Estimated by a model fitted to DFT

- sinoite (Si2N2O), single O atom replacing N and substitutional Mg on the Si site side by side: ML-predicted HSE06 energy gain upon Mg_Si(0) + O_N(+1) → Mg_Si–O_N(+1) 1.55 eV
- wurtzite ZnO, substitutional Y on the Zn site in the first coordination shell of Mg substituting for Zn: estimated HSE06 binding energy for E_F pinned at the valence band's top 0.01 eV
- monoclinic ZrO2 (space group P21/c), Al_Zr-O_i pair: surrogate HSE06 pair binding energy (Al_Zr(-1) + O_i(+1) → Al_Zr–O_i(0)) 1.13 eV
- zircon-type HfSiO4, C in place of one Si atom next to a H_i interstitial: ML-HSE06 energy gain upon C_Si(-2) + H_i(-1) → C_Si–H_i(-3) 0.42 eV
- wurtzite AlN, nearest-neighbor pair of a K interstitial and Li replacing an Al atom: ML-HSE06 neutral-state association energy 5.9 eV
- diamond cubic Si (space group Fd-3m), one F atom in an interstitial position and the Se-on-Si substitution on neighbouring sites: ML-predicted HSE06 charge-neutral pair binding energy 1.52 eV
- cubic Y2O3 (space group Ia-3), substitutional C on the O site directly beside one Hf atom in place of a host Y atom: ML-HSE06 charge-neutral pair binding energy 2.81 eV
- rhombohedral LaAlO3, complex of the Al vacancy and the Sc_La substitutional defect at nearest-neighbour separation: ML-HSE06 charge-conserving binding energy for Sc_La(0) + v_Al(-3) → Sc_La–v_Al(-3) 0.2 eV
- bulk hexagonal BN, nearest-neighbor pair of Mo on the B site and Cl substituting for N: ML-predicted HSE06 binding energy for Cl_N(+2) + Mo_B(+1) → Cl_N–Mo_B(+3) -0.97 eV
- alpha-Al2O3, Fe substituting for Al paired with Zn on the Al site: ML-estimated HSE06 binding energy associated with Fe_Al(+1) + Zn_Al(0) → Fe_Al–Zn_Al(+1) 0.63 eV
- 4H-SiC, single Mn interstitial and one S atom in place of a host C atom side by side: ML-HSE06 binding energy in the neutral charge state 0.86 eV
- monoclinic HfO2, S_O-C_i complex: surrogate HSE06 stabilization energy of the pair in S_O(0) + C_i(0) → S_O–C_i(0) 0.96 eV
- HfZrO4 (space group Pc), nearest-neighbor pair of substitutional Zn on the Zr sublattice and Re replacing a Zr atom, an ordered alloy: surrogate HSE06 pair binding energy at total charge +3 0.47 eV
- alpha-quartz SiO2, Na-on-Si substitution and a single Ga atom replacing Si side by side: ML-HSE06 complex binding energy, Ga_Si(0) + Na_Si(+1) → Ga_Si–Na_Si(+1) 2.02 eV
- cubic InP (space group F-43m), K on In's site next to Si on In's site: estimated HSE06 pair binding energy (K_In(-2) + Si_In(+1) → K_In–Si_In(-1)) 0.89 eV
- zinc-blende ZnSe (space group F-43m), interstitial Cl next to interstitial O: estimated HSE06 binding energy (positive if they attract) (Cl_i(+1) + O_i(0) → Cl_i–O_i(+1)) 0.53 eV